Crystal; Symmetry; System; Functional; Result
orthorhombic Al₂Te₂Se; #36; -; ML-r2SCAN+rVV10; κL (avg., isotopically pure, 300 K, r2SCAN-BTE) 5.3 W/m·K
orthorhombic barium lutetium niobium oxide BaLuNbO₅; #63; 300 K; ML-DFT-r2SCAN; lattice thermal conductivity κ_pure of isotopically pure material 3.5 W/m·K
hexagonal Ga₇C₃N₃; #186; 300 K; ML-DFT-r2SCAN; lattice thermal conductivity κ_pure of isotopically pure material 31.3 W/m·K
tetragonal aluminum vanadium oxide AlVO₄; #109; temperature: 300; ML-DFT-r2SCAN; κL (avg., isotopically pure, 300 K, r2SCAN-BTE) 7.0 W/m·K
RbKCs2S2; P4mm; at 300 K; ML-r2SCAN+rVV10; lattice thermal conductivity κ_pure of isotopically pure material 0.80 W/m·K
monoclinic lead magnesium niobium oxide PbMg₁₅Nb₃₂O₉₆; #5; -; ML-DFT-r2SCAN; κL (avg., isotopically pure, 300 K, r2SCAN-BTE) 2.83 W/m·K
cubic cadmium selenide CdSe; #217; -; ML-r2SCAN+rVV10; κL (avg., isotopically pure, 300 K, r2SCAN-BTE) 4.4 W/m·K
orthorhombic CrLa₂SbO₇; #74; 300 K; ML-r2SCAN+U; lattice thermal conductivity κ_pure of isotopically pure material 4.3 W/m·K
MgTiNb2O8; P2; temperature: 300; ML-DFT-r2SCAN; κL (avg., isotopically pure, 300 K, r2SCAN-BTE) 5.2 W/m·K
BiCuSe2; P21/c; at 300 K; ML-r2SCAN+rVV10; lattice thermal conductivity κ_pure of isotopically pure material 1.07 W/m·K
Al6MoO12; R-3; -; ML-DFT-r2SCAN; κL (avg., isotopically pure, 300 K, r2SCAN-BTE) 7.2 W/m·K
SrPb4SeS4; I4/m; at 300 K; ML-r2SCAN+rVV10; lattice thermal conductivity κ_pure of isotopically pure material 1.32 W/m·K
K5Fe8S10; I4/m; -; ML-r2SCAN+rVV10; κL (avg., isotopically pure, 300 K, r2SCAN-BTE) 1.49 W/m·K
tetragonal GaAg₂BTe₄; #82; 300 K; ML-DFT-r2SCAN; lattice thermal conductivity κ_pure of isotopically pure material 1.26 W/m·K
BaCrF4; I4/mcm; at 300 K; ML-r2SCAN+U; lattice thermal conductivity κ_pure of isotopically pure material 2.17 W/m·K
rhombohedral Ga₃AgSb₂Mo₃Se₁₄; #160; -; ML-DFT-r2SCAN; κL (avg., isotopically pure, 300 K, r2SCAN-BTE) 2.64 W/m·K
trigonal lanthanum oxide La₂O₃; #164; temperature: 300; ML-DFT-r2SCAN; κL (avg., isotopically pure, 300 K, r2SCAN-BTE) 4.1 W/m·K
monoclinic Y₂N₂O; #15; -; ML-r2SCAN+rVV10; κL (avg., isotopically pure, 300 K, r2SCAN-BTE) 8.6 W/m·K
rhombohedral lanthanum cobalt palladium oxide La₂CoPdO₆; #148; 300 K; ML-r2SCAN+U; lattice thermal conductivity κ_pure of isotopically pure material 2.40 W/m·K
monoclinic zinc hafnium niobium oxide ZnHfNb₂O₈; #3; temperature: 300; ML-DFT-r2SCAN; κL (avg., isotopically pure, 300 K, r2SCAN-BTE) 3.4 W/m·K
rhombohedral sodium lanthanum phosphide Na₆LaP₃; #166; temperature: 300; ML-DFT-r2SCAN; κL (avg., isotopically pure, 300 K, r2SCAN-BTE) 1.04 W/m·K
tetragonal Hg₂GeSe₄; #82; temperature: 300; ML-r2SCAN+rVV10; κL (avg., isotopically pure, 300 K, r2SCAN-BTE) 1.05 W/m·K
BaZnBr4; Pnna; temperature: 300; ML-DFT-r2SCAN; κL (avg., isotopically pure, 300 K, r2SCAN-BTE) 0.42 W/m·K
orthorhombic calcium magnesium arsenide Ca₂MgAs₂; #36; 300 K; ML-r2SCAN+rVV10; lattice thermal conductivity κ_pure of isotopically pure material 3.20 W/m·K